## CrFe₃Ag₁₂ (space group No. 123)
ML-r2SCAN meta-GGA results
atomic volume: 16.4 A^3/atom

## ZnPtAu₂F₁₃(0001) slab (space group No. 147)
ML-r²SCAN+rVV10 results
energy of occupied surface states above the valence band maximum: 0.278 eV

## PtAg₆Co₁₇ (space group No. 71)
ML-r2SCAN meta-GGA results
absolute spin polarisation at the Fermi level: 56.8 %

## Ba(BF4)2 (space group R-3m)
ML-r²SCAN shifted to the HSE06 gap results
Abbe value: 125

## HgCdTe₂(100) (P4̄m2) [zincblende (110)]/Al₂TiO₅(010) (Cmcm) heterojunction
ML-r²SCAN+rVV10 with HSE06 band edges results
E_c(HgCdTe₂) - E_c(Al₂TiO₅): -0.90 eV

## Sc₃In₂Se₆ (space group No. 12)
ML-r²SCAN+rVV10 results
ρλ along the most favorable axis: 34.2 ×10⁻¹⁶ Ω m²

## EuHI (space group No. 81)
ML-r²SCAN and HSE06 results
total infrared absorption intensity: 2508 km/mol

## LaRuPdIr₂ (space group No. 119)
ML-r2SCAN meta-GGA results
daylight transmission at 10 nm thickness: 16.3 %

## HfTi₇Ge₄N₈ (space group No. 99)
ML-r2SCAN meta-GGA results
atomization energy per atom: 6.01 eV/atom

## Pt₈Ge₂B (space group No. 12)
ML-r2SCAN meta-GGA results
elastic stiffness C44: 42.2 GPa

## ScPt₅Cr (space group No. 123)
ML-r2SCAN meta-GGA results
imaginary dielectric function ε_2 (interband only) at 1.5 eV: 30.4

## BaMg₂Al₁₀Si₅Pd₃ (space group No. 8)
ML-r2SCAN meta-GGA results
ρλ product along the least favorable axis: 60 ×10⁻¹⁶ Ω m²